# Surrogate-model predictions for known or invented materials (not first-principles results)

Calculations on YFeZnAs2 (No. 119) with ML-r2SCAN (remark: probably metallic, and in good metals electrons carry most of the heat) yield a minimum lattice thermal conductivity κ_min of 0.685 W/(m K).

With ML-r2SCAN, we obtain for Zn2IrAg (No. 225) (remark: probably metallic, and in good metals electrons carry most of the heat) a minimum lattice thermal conductivity κ_min of 0.736 W/(m K).

With ML-r2SCAN, we obtain for Mg3Ti3Au2 (No. 25) (remark: probably metallic, and in good metals electrons carry most of the heat) a minimum lattice thermal conductivity κ_min of 0.783 W/(m K).

With ML-r2SCAN, we obtain for Hf4PdGe (No. 124) (remark: probably metallic, and in good metals electrons carry most of the heat) a minimum lattice thermal conductivity κ_min of 0.637 W/(m K).

With ML-r2SCAN, we obtain for Mg6HgIn (No. 187) (remark: probably metallic, and in good metals electrons carry most of the heat) a minimum lattice thermal conductivity κ_min of 0.612 W/(m K).

Calculations on Sc3Zn2Pt3 (No. 189) with ML-r2SCAN (remark: probably metallic, and in good metals electrons carry most of the heat) yield a minimum lattice thermal conductivity κ_min of 0.659 W/(m K).

Calculations on Mg4Au5Sn (P4/mmm) with ML-r2SCAN (remark: probably metallic, and in good metals electrons carry most of the heat) yield a minimum lattice thermal conductivity κ_min of 0.487 W/(m K).

Calculations on MgPtSi (P-62m) with ML-r2SCAN (remark: probably metallic, and in good metals electrons carry most of the heat) yield a minimum lattice thermal conductivity κ_min of 0.86 W/(m K).